Surrogate-model predictions

Crystal; Symmetry; Case; Functional; Result
diamond-cubic Ge; Fd-3m; nearest-neighbour pair of As occupying one Ge site and Cu at an interstitial site; ML-estimated HSE06; binding energy for E_F pinned at mid-gap -0.3 eV
wurtzite AlN; -; 1NN complex of the Fe-on-Al substitution with a single Be atom replacing Al; surrogate HSE06; binding energy (positive if they attract) (between neutral defects) 0.29 eV